Learned estimates of DFT results for possibly hypothetical materials (not simulated directly)

Task: estimate the ML-DD-RSH-CAM result for As incorporated on the S sublattice in ZrS3 [No. 11] (remark: further charges may be stable).
Answer: (0/-1) acceptor level above the valence band 1.51 eV

Task: estimate the ML-r2SCAN with HSE06 band edges result for Y incorporated on the Cd sublattice in CdCo2Se3 [No. 9] (remark: further charges may be stable).
Answer: (0/-1) acceptor level above the valence band 1.96 eV

Q: What does ML-r2SCAN with HSE06 band edges give for P incorporated on the O sublattice in wolframite-type ZnWO4 (remark: further charges may be stable)?
A: The (0/-1) acceptor level above the valence band is 2.97 eV.

Task: estimate the ML-HSE result for O on As's site in Be2SnSiAs4 [I-4] (remark: further charges may be stable).
Answer: (0/-1) acceptor level above the valence band 0.57 eV

Q: What does ML-r2SCAN with HSE06 band edges give for Al incorporated on the Si sublattice in SiS2 [No. 14] (remark: further charges may be stable)?
A: The (0/-1) acceptor level above the valence band is 1.08 eV.

Task: estimate the ML-r2SCAN+rVV10 with HSE06 band edges result for As incorporated on the S sublattice in RuPS [No. 14] (remark: further charges may be stable).
Answer: (0/-1) acceptor level above the valence band 0.14 eV

Q: What does ML-r2SCAN+rVV10 with HSE06 band edges give for a Tl-site vacancy in Tl3NbTe4 [No. 215] (remark: further charges may be stable)?
A: The (0/-1) acceptor level above the valence band is 0.06 eV.

Q: What does ML-r2SCAN with HSE06 band edges give for antisite Si on the Zn sublattice in Zn2SiTe4 [No. 82] (remark: further charges may be stable)?
A: The (0/-1) acceptor level above the valence band is 1.56 eV.

Task: estimate the ML-DD-RSH-CAM result for N incorporated on the O sublattice in Ag4SiO4 [No. 86] (remark: further charges may be stable).
Answer: (0/-1) acceptor level above the valence band 1.64 eV

Task: estimate the ML-HSE result for C incorporated on the O sublattice in BaGe(PO4)2 [No. 12] (remark: further charges may be stable).
Answer: (0/-1) acceptor level above the valence band 3.67 eV

Q: What does ML-DD-RSH-CAM give for Nb incorporated on the Zr sublattice in ZrSnS3 [No. 62] (remark: further charges may be stable)?
A: The (0/-1) acceptor level above the valence band is 1.19 eV.

Task: estimate the ML-r2SCAN with HSE06 band edges result for Ti incorporated on the Al sublattice in Al5As3S3 [No. 25] (remark: further charges may be stable).
Answer: (0/-1) acceptor level above the valence band 2.13 eV

Task: estimate the ML-r2SCAN with HSE06 band edges result for Mg incorporated on the In sublattice in InAl3O6 [No. 15] (remark: further charges may be stable).
Answer: (0/-1) acceptor level above the valence band 1.62 eV

Task: estimate the ML-r2SCAN+rVV10 with HSE06 band edges result for Ge incorporated on the As sublattice in CdAs2 [No. 98] (remark: further charges may be stable).
Answer: (0/-1) acceptor level above the valence band 0.12 eV

Q: What does ML-r2SCAN with HSE06 band edges give for N incorporated on the O sublattice in Cs2C2O4 [No. 14] (remark: further charges may be stable)?
A: The (0/-1) acceptor level above the valence band is 3.10 eV.

Task: estimate the ML-r2SCAN+rVV10 with HSE06 band edges result for P incorporated on the S sublattice in Rb2AgNbS4 [No. 70] (remark: further charges may be stable).
Answer: (0/-1) acceptor level above the valence band 1.48 eV

Task: estimate the ML-HSE result for As incorporated on the S sublattice in LaIn3S6 [No. 11] (remark: further charges may be stable).
Answer: (0/-1) acceptor level above the valence band 0.77 eV

Task: estimate the ML-DD-RSH-CAM result for Li incorporated on the Zn sublattice in MgZnGe2P4 [No. 82] (remark: further charges may be stable).
Answer: (0/-1) acceptor level above the valence band 0.04 eV

Q: What does ML-DD-RSH-CAM give for H at an interstitial site in Rb6Sc2UMo4IrO23 [No. 15] (remark: further charges may be stable)?
A: The (0/-1) acceptor level above the valence band is 4.07 eV.

Task: estimate the ML-r2SCAN with HSE06 band edges result for Pd incorporated on the Al sublattice in Zn3GaAlSe6 [No. 146] (remark: further charges may be stable).
Answer: (0/-1) acceptor level above the valence band 1.21 eV

Q: What does ML-HSE give for Tl on Ta's site in TlTaO4 [Pbcn] (remark: further charges may be stable)?
A: The (0/-1) acceptor level above the valence band is 0.88 eV.

Q: What does ML-r2SCAN+rVV10 with HSE06 band edges give for a Cd self-interstitial in CdSe [No. 160] (remark: further charges may be stable)?
A: The (0/-1) acceptor level above the valence band is 2.04 eV.

Task: estimate the ML-DD-RSH-CAM result for antisite Cu on the Mg sublattice in CuMg2GaS4 [No. 121] (remark: further charges may be stable).
Answer: (0/-1) acceptor level above the valence band 2.24 eV

Q: What does ML-r2SCAN with HSE06 band edges give for Li incorporated on the Ca sublattice in titanite-type CaAlSiO4F (remark: further charges may be stable)?
A: The (0/-1) acceptor level above the valence band is 1.63 eV.